Estimated by a model fitted to DFT

Calculations on a tetragonal Ti4O5(101)/cubic cobalt disilicide (111) stack with estimated r2SCAN+rVV10 yield an ideal work of separation of 3.74 J m⁻². With estimated r2SCAN+rVV10, we obtain for a tetragonal CoPt(001)/orthorhombic nickel monosilicide (111) stack an ideal work of separation of 4.8 J m⁻². Calculations on a cubic scandium trialuminide (100)/hexagonal dihafnium sulfide (0001) stack with estimated r2SCAN+rVV10 yield an ideal work of separation of 3.82 J m⁻². Calculations on the AgMg(110)–molybdenum disilicide (001) interface with estimated r2SCAN+rVV10 (remark: this method has passed no lab check, and failed one on pairs that react) yield an ideal work of separation of 2.16 J m⁻². With estimated r2SCAN+rVV10, we obtain for a Fe2P-type palladium silicide (10-10)/cubic lead fluoride (111) stack (remark: this method failed a lab check: work of separation) an ideal work of separation of 0.83 J m⁻². Calculations on a hexagonal yttrium diboride (10-10)/hexagonal YGa2(10-11) stack with estimated r2SCAN+rVV10 yield an ideal work of separation of 3.47 J m⁻². With estimated r2SCAN+rVV10, we obtain for a cubic TbHg(111)/cubic Sc3InN(110) stack an ideal work of separation of 2.47 J m⁻². Calculations on a body-centered cubic niobium(100)/orthorhombic arsenic pentoxide (100) stack with estimated r2SCAN+rVV10 (remark: this method failed a lab check: work of separation) yield an ideal work of separation of 4.02 J m⁻². Calculations on a monoclinic zirconium triselenide (001)/cubic lead telluride (100) stack with estimated r2SCAN+rVV10 yield an ideal work of separation of 0.33 J m⁻². With estimated r2SCAN+rVV10, we obtain for a cubic potassium hexachlorostannate (111)/cubic thallium hexachloroplatinate (111) stack an ideal work of separation of 0.33 J m⁻². With estimated r2SCAN+rVV10, we obtain for a NaCl-type mercury polonide (110)/cubic barium sulfide (100) stack (remark: this method failed a lab check: work of separation) an ideal work of separation of 0.51 J m⁻². With estimated r2SCAN+rVV10, we obtain for P63/mmc Hf2S(0001) on P21/c Pd7Se2(001) an ideal work of separation of 4.3 J m⁻². With estimated r2SCAN+rVV10, we obtain for a L12 ScRh3(110)/cubic LaMg(111) stack an ideal work of separation of 3.82 J m⁻². With estimated r2SCAN+rVV10, we obtain for Fd-3m HfMo2(110) on F-43m ZnS(110) (remark: this method failed a lab check: work of separation) an ideal work of separation of 2.69 J m⁻². With estimated r2SCAN+rVV10, we obtain for the osmium(0001)–tungsten monoboride (110) interface (remark: this method has passed no lab check, and failed one on pairs that react) an ideal work of separation of 4.68 J m⁻². With estimated r2SCAN+rVV10, we obtain for a tetragonal MnPd(101)/tetragonal titanium trialuminide (112) stack an ideal work of separation of 3.22 J m⁻². Calculations on a tetragonal tungsten monoboride (112)/cubic Ir3Ge7(100) stack with estimated r2SCAN+rVV10 yield an ideal work of separation of 2.7 J m⁻². With estimated r2SCAN+rVV10, we obtain for an orthorhombic gadolinium scandate (100)/cubic antiperovskite K3OI(100) stack an ideal work of separation of 1.45 J m⁻². With estimated r2SCAN+rVV10, we obtain for an orthorhombic AuSn4(110)/cubic FeCo(110) stack an ideal work of separation of 2.73 J m⁻². Calculations on Fm-3m ZrB12(111) on Fd-3m ZrMo2(111) with estimated r2SCAN+rVV10 yield an ideal work of separation of 7.46 J m⁻². Calculations on P63/mmc CrSb(0001) on P4/mmm TiAl(101) with estimated r2SCAN+rVV10 yield an ideal work of separation of 2.31 J m⁻². Calculations on Imma BaPbO3(121) on Fm-3m Na2Se(110) with estimated r2SCAN+rVV10 yield an ideal work of separation of 0.83 J m⁻². Calculations on P63/mmc Sr(0001) on Pa-3 PdAs2(111) with estimated r2SCAN+rVV10 yield an ideal work of separation of 2.64 J m⁻². With estimated r2SCAN+rVV10, we obtain for a hexagonal molybdenum diselenide (0001)/monoclinic alumina(100) stack an ideal work of separation of 0.39 J m⁻². With estimated r2SCAN+rVV10, we obtain for a perovskite Ti3AlN(100)/tetragonal dicobalt boride (211) stack an ideal work of separation of 4.2 J m⁻². With estimated r2SCAN+rVV10, we obtain for an orthorhombic trinickel boride (010)/hexagonal LaGa2(0001) stack an ideal work of separation of 3.92 J m⁻². With estimated r2SCAN+rVV10, we obtain for a monoclinic niobium diarsenide (001)/tetragonal copper dialuminide (101) stack an ideal work of separation of 2.6 J m⁻². With estimated r2SCAN+rVV10, we obtain for an α-Th(100)/body-centered cubic molybdenum(100) stack an ideal work of separation of 3.87 J m⁻². With estimated r2SCAN+rVV10, we obtain for a tetragonal actinium oxychloride (001)/orthorhombic strontium zirconate (010) stack an ideal work of separation of 0.67 J m⁻². With estimated r2SCAN+rVV10, we obtain for the rhodium(111)–Al-terminated Nb2AlC(0001) interface (remark: this method has passed no lab check, and failed one on pairs that react) an ideal work of separation of 5.19 J m⁻². Calculations on a tetragonal molybdenum dioxide (100)/monoclinic bismuth oxide (010) stack with estimated r2SCAN+rVV10 (remark: this method failed a lab check: work of separation) yield an ideal work of separation of 0.43 J m⁻². With estimated r2SCAN+rVV10, we obtain for the zinc(0001)–PdCoO2(01−12) interface (remark: this method has passed no lab check, and failed one on pairs that react) an ideal work of separation of 1.41 J m⁻².